ML-r2SCAN meta-GGA gives CaSb$_{4}$O$_{11}$ (space group P6$_{3}$22, no. 182) a hole mass (in the ab plane) of 8.7 m_e.